Estimates for ideal, clean interfaces

cubic TaN(100)/tetragonal WSi2(001)
functional: surrogate r2SCAN+rVV10
ideal work of separation (W_sep): 3.43 J/m²

tetragonal CoSn2(101)/cubic LuMg(110)
functional: surrogate r2SCAN+rVV10
ideal work of separation (W_sep): 2.32 J/m²